Estimates from a network trained on simulations for real and hypothetical materials (not calculations):

| Formula | Space group | Theory | Result |
|---|---|---|---|
| GeHf2Mn2Si | P31m | ML-DFT-r2SCAN | fractional change in magnetic moment per fractional change in volume 1.43 |
| FeLa2Sb | R3m | ML-r²SCAN+rVV10 | maximum plasma energy ħω_p 2.00 eV |
| AlNbOSc2 | P4/mmm | ML-DFT-r2SCAN | cohesive energy E_c 5.53 eV/atom |
| Mo4Re5Ti2 | Fmmm | ML-DFT-r2SCAN | fractional change in magnetic moment per fractional change in volume 7.40 |
| BiS2SeY | Cm | ML-r²SCAN shifted to the HSE06 gap | refractive index n in the crystallographic c direction at λ = 589 nm 3.30 |
| AuGe4La2Rh3 | P-4m2 | ML-DFT-r2SCAN | imaginary part of the dielectric constant due to interband transitions at 2 eV 10.2 |
| AsCd2O6Sb | Cmc2_1 | ML-r²SCAN + SOC | spin-splitting strength α in the conduction band 0.0744 eV Å |
| GeNi6Zn8 | R-3 | ML-DFT-r2SCAN | luminous transmittance of a 10 nm thick film 33.7 % |
| K2Te4TlU | P2/m | ML-r²SCAN+rVV10 | DOS(E_F) (with SOC) 0.370 per eV per atom |
| Al4Ga4Mg3Ni8Zn2 | P3m1 | ML-DFT-r2SCAN | mean imaginary part of the interband dielectric function from 800 to 2500 nm 29.1 |
| Fe14CuNi4Pd15Pt12 | R-3m | ML-DFT-r2SCAN | imaginary part of the dielectric constant due to interband transitions at 0.75 eV 45.8 |
| Y6C2Ce3S | C2/m | ML-DFT-r2SCAN | energy width ΔE of the hyperbolic window 0.000 eV |